- NaCu3O2 (Ibam, orthorhombic): ML-HSE06 predicted energy gap 2.27 eV
- Zn3SeO4F4 (P2/m, monoclinic): ML-GW (G₀W₀@r2SCAN) predicted energy gap 4.44 eV
- LiMn5Cl12 (C2/m, monoclinic): ML-HSE06 predicted energy gap 0.00 eV
- Sr3CaWN2O12 (Pc, monoclinic): ML-HSE06 predicted energy gap 4.43 eV
- Nd36WMo5O72 (P-1, triclinic): ML-HSE06 (remark: 4f levels left out) predicted energy gap 3.58 eV
- CsScW2O8 (P-1, triclinic): ML-HSE06 predicted energy gap 5.29 eV
- NaTaSi2O7 (Pc): ML-HSE06 predicted energy gap 5.86 eV
- Ca5In2Te6 (R-3m, rhombohedral): ML-DD-r2SCANH with spin-orbit coupling predicted energy gap 1.08 eV
- ZnH8C6O4 (P-1, triclinic): ML-HSE06 predicted energy gap 6.02 eV
- Rb2Ag2NpSe4 (C2/m, monoclinic): ML-HSE06 predicted energy gap 1.43 eV
- ordered Ti2.5Zr1.5Al (R-3m, rhombohedral): ML-HSE06 predicted energy gap 0.00 eV
- Sr4CuNi2O9 (R3, rhombohedral): ML-HSE06 predicted energy gap 2.22 eV
- Mg(XeF2)2(SbF6)2 (Pbam, orthorhombic): ML-DD-r2SCANH with spin-orbit coupling predicted energy gap 8.14 eV
- Na2Ca5Si4S8 (P-3m1, trigonal): ML-HSE06 predicted energy gap 1.50 eV
- Ag2Pb2US6 (P-6, hexagonal): ML-HSE06 predicted energy gap 1.42 eV
- C21H14N2O2 (P-1, triclinic): ML-HSE06 predicted energy gap 2.82 eV
- Pa2NiF10·8H2O (P21/c, monoclinic): ML-HSE06 predicted energy gap 4.58 eV
- CaZrGeW2O12 (P-3m1): ML-G0W0 with spin-orbit coupling predicted energy gap 5.29 eV
- NiSiO4 (C2/m): ML-HSE06 predicted energy gap 2.57 eV
- TlCa2InV2O10 (P-1, triclinic): ML-HSE06 predicted energy gap 3.80 eV
- BaAc2ZnTe5 (I4/mcm, tetragonal): ML-HSE06 with spin-orbit coupling predicted energy gap 0.92 eV
- Rb2(ClO2)Au (Pbca, orthorhombic): ML-DD-r2SCANH with spin-orbit coupling predicted energy gap 5.33 eV
- CoMnS3 (R-3): ML-HSE06 predicted energy gap 0.30 eV
- KGeSi2As3 (C2/m, monoclinic): ML-HSEsol predicted energy gap 1.64 eV